Properties predicted by machine learning for known or invented materials (not first-principles results)

1. Ti$_{2}$O(VO$_{4}$)$_{2}$ in No. 2, (100) slab: ML-r²SCAN position of filled surface states above the valence band edge 0.28 eV
2. NbS$_{2}$Cl$_{2}$ in No. 2: ML-r2SCAN+rVV10 and r2SCAN intensity of the strongest IR band 199 km/mol
3. Ta$_{8}$Si$_{2}$Mo$_{3}$W$_{3}$ in No. 143: ML-r²SCAN absorptive part ε$_{2}$ of the interband dielectric function averaged from 800 to 2500 nm 52
4. Th$_{2}$RuSi$_{3}$ in No. 44: ML-r²SCAN ratio of absorption cross-section to particle volume for a small sphere suspended in water at wavelengths of 700 to 1350 nm 4.7 μm²/μm³
5. Y$_{2}$LaAu$_{3}$Al$_{4}$ in No. 115: ML-r²SCAN product of bulk resistivity and mean free path (ρ$_{0λ}$) along the optimal axis 14 ×10⁻¹⁶ Ω m²
6. NiV$_{2}$O$_{6}$ in No. 109: ML-r2SCAN+U and HSE06 ω$_{LO}$,max 954 cm⁻¹
7. PdNi$_{2}$Au in No. 166: ML-r²SCAN spin polarisation of the current 42 %
8. RbCClO$_{6}$ in No. 182: ML-r²SCAN largest energy harvesting figure of merit e$_{31}$,f²/ε 0.0 GPa